These calculated values have been blurred a little, so none is exact.

Q: What is the approximate HSE06 hybrid DFT E(impurity at interface) − E(impurity in bulk Ge) for a substitutional Sn impurity (Ge or Si site) at the Ge-on-Si(111) interface (1.95 x 10^14 cm^-2)? A: -0.1 eV.
Applied to In in place of Ge or Si at the interface of Ge on Si(111) (1.95×10¹⁴ per cm²), approximate HSE06 hybrid DFT gives the E(impurity at interface) − E(impurity in bulk Si) as -0.47 eV.
The short answer is that the approximate r2SCAN meta-GGA ΔE_seg (In₀.₂₅Ga₀.₇₅N bulk → interface) for B in place of Ga or In at the interface of In0.25Ga0.75N on GaN(0001) (2.85×10¹⁴ per cm²) is -0.09 eV.
Property: E(impurity at interface) − E(impurity in bulk Ge); system: Li as an interstitial at the interface of Ge on Si(001) (1.69×10¹⁴ per cm²); approximate HSE06 hybrid DFT value: -0.10 eV.
The approximate r2SCAN meta-GGA value of the ΔE_seg (In₀.₅Ga₀.₅As bulk → interface) for Sn in place of Ga or In at the interface of In0.5Ga0.5As on InP(001) (1.43×10¹⁴ per cm²) is about 0.10 eV.
Approximate r2SCAN meta-GGA predicts the E(impurity at interface) − E(impurity in bulk Ge) for In_Ge or In_Si at the Si₀.₅Ge₀.₅/Ge(001) heterointerface (0.78 x 10^14 cm^-2) (remark: the alloy is an ordered stand-in) to be 0.03 eV.
Evaluating the E(impurity at interface) − E(impurity in bulk Ge) for Al substituting for Ge or Si at the interface of Ge grown on Si₀.₂₅Ge₀.₇₅(001) (1.59 x 10^14 cm^-2) (remark: the alloy is an ordered stand-in) with approximate HSE06 hybrid DFT gives about 0.13 eV.
With exchange and correlation described by approximate r2SCAN meta-GGA, the ΔE_seg (In₀.₅Ga₀.₅P bulk → interface) for Te in place of P at the interface of In0.5Al0.5P on In0.5Ga0.5P(001) (0.78×10¹⁴ per cm²) is 0.09 eV.
